A fitted model's guesses for known or invented materials.

When glassy (Al$_{2}$O$_{3}$)$_{0.379}$(TiO$_{2}$)$_{0.372}$(HfO$_{2}$)$_{0.248}$ is calculated with ML-r²SCAN+rVV10 (remark: a learned potential made the glass), the density is 4.81 g/cm³. We ran ML-DFT-HSE06 on the (10-14) surface of KHf2V3O12 in R-3c (from the bulk band edges) and found that its ionization energy is 8.57 eV.